Bi3Mn on amorphous ZrO2 | ML-DFT-r2SCAN (remark: a learned potential made the glass; this method failed a lab check) | effective work function 4.35 eV
Nb3Pt on amorphous ZrO2 with 4.5 O/nm² between them | ML-DFT-r2SCAN (remark: a learned potential made the glass; this method failed a lab check) | effective work function 4.03 eV
hafnium silicate with an AgHf overlayer | ML-DFT-r2SCAN (remark: a learned potential made the glass; this method failed a lab check) | effective work function 3.94 eV
hafnium silicate with a crystalline Re₃Zn overlayer | ML-DFT-r2SCAN (remark: a learned potential made the glass; this method failed a lab check) | effective work function 4.59 eV
hafnium oxide with a FeW overlayer | ML-DFT-r2SCAN (remark: a learned potential made the glass; this method failed a lab check) | effective work function 4.02 eV
alumina with a largely disordered MoSr overlayer | ML-DFT-r2SCAN (remark: a learned potential made the glass; this method failed a lab check) | effective work function 3.19 eV
silica with a Bi₃Pt overlayer | ML-DFT-r2SCAN (remark: a learned potential made the glass; this method failed a lab check) | effective work function 3.97 eV
Cu3Ru on amorphous ZrO2 with 2 O/nm² between them | ML-DFT-r2SCAN (remark: a learned potential made the glass; this method failed a lab check) | effective work function 4.55 eV